These calculated values have been blurred a little, so none is exact

Calculations on the nearest-neighbour pair of Si at a site normally held by Al and N on the O sublattice in alpha-Al2O3 [R-3c] with approximate HSE06 yield a CBM-referenced depth of ε(+2/+1) of 7.4 eV.